Surrogate-model predictions

cubic LaB6(111) grown on rhombohedral B13C2(01-12)
functional: ML-predicted r²SCAN+rVV10
separation work: 2.92 J/m^2